Properties predicted by machine learning for materials that may not exist (not calculations).

[ML-r²SCAN] RbLi3Be4H12 in P21/c: conduction-band effective mass = 1.0 m₀
[ML-r²SCAN] Hf2 O12 P2 W1 in Pbcn, No. 60: conduction-band effective mass = 4 m₀
[ML-r2SCAN+rVV10] H24 N4 P4 Zn8 in I4₁/a, No. 88: conduction-band effective mass = 0.6 m₀
[ML-r2SCAN+rVV10] Li2CaCe2Tl2Se8S in P1: conduction-band effective mass = 23 m₀